# Values estimated by a neural network (not simulated directly)

When MnCa4Pd3(111) surface (Im-3m, No. 229) is calculated with ML-RPBE, the E_ad of H using RPBE is -0.45 eV.
When NiRuV2O7(010) surface (P2_1/c, No. 14) is calculated with an ML model of the study of adsorption in HSE06+D4 (starting from r2SCAN's structures), the adsorption energy of sulfur from HSE06 with the D4 dispersion correction is -0.32 eV.
We ran ML-BEEF-vdW, on RPBE's structures on the (0001) surface of TiSnO3 (R-3) and found that its CO adsorption energy (BEEF-vdW) is -0.04 eV.
When Nb4Fe3Rh3O16(01-12) surface (R-3m, No. 166) is calculated with ML-RPBE, the E_ad of N using RPBE is 0.84 eV.